Machine-learning estimates, not calculations

formula  space group  case  theory  remark  result
monoclinic HfO2  P21/c  nearest-neighbour configuration of Ta substituting for Hf and an extra Fe atom between lattice sites  ML-HSE06  shallow levels aren't counted  thermodynamic +2/+1 level above the valence band 3.26 eV
4H-SiC  -  Se on C's site next to Se on C's site  ML-predicted HSE06  shallow levels aren't counted  +2/+1 ionization level above the VBM 2.48 eV